Estimates, from a fitted model

# ML-estimated resistivity [μΩ cm]; ML-estimated volume per atom [Å³]; ML-estimated bulk modulus [GPa]; ML-estimated highest phonon frequency [cm⁻¹]; ML-estimated thermal conductivity [W/(m K)]
Hf2Pb | 108 22.3 108 159 9.3
B2LaNi2 | 58 13.54 128 644 17.6
GePt2V (#225) | 187 14.68 197 198 5.6
Au2ErSn | 31.7 20.6 105 151 24.3
Co3GeN (#221) | 103 10.55 198 604 9.1
Cu6PrS8 | 156 18.03 80 383 2.30
Cu(ErSe)2 | 72 21.8 72 207 11.5
Ni2Ge | 38.1 11.61 178 288 22.0
InNiS | 62 17.02 82 327 12.3
Ni2Sn3S3 | 68 19.06 77 333 9.7
Cu2IrSc | 20.0 14.25 163 257 40.4
Al2W3C | 166 13.30 258 660 7.5
NdAl3Ni | 37.2 18.21 91 346 23.1
Ag6As2Pd | 32.4 17.22 94 194 23.2
BiCa | 31.8 32.3 36.2 166 24.8
Ga4Zr | 30.3 17.58 88 245 27.4